These calculated values have been blurred a little, so none is exact

crystal  symmetry  case  theory  remark  result
Si (silicon)  -  migration of the N$_{\mathrm{Si}}$–V$_{\mathrm{Si}}$ pair, charge state 0, unpaired electrons: 1  approximate r²SCAN  The program warned of excitonic_instability at the lowest form or on the highest hop, so an electronic state may not be the lowest  E$_{m}$ (3D) 3.32 eV
YOF (yttrium oxyfluoride)  #166  Au$_{\mathrm{i}}$ diffusion, rhombohedral, charge state +1  approximate HSE06  -  barrier to migration along the (0 0 1) plane 1.75 eV
TiSi$_{2}$ (titanium disilicide)  #70  migration of the Mo$_{\mathrm{Ti}}$–V$_{\mathrm{Ti}}$ pair, C54  approximate r²SCAN  In r2SCAN the search met a form with two or more host atoms on other elements' sites, 1.2 eV under the path's top  E$_{m}$ (3D) 5.35 eV
Al2O3  C2/m  Ca migration by the interstitial mechanism, θ-phase, charge +2  approximate r²SCAN  -  energy barrier for migration along [0 1 0] 1.59 eV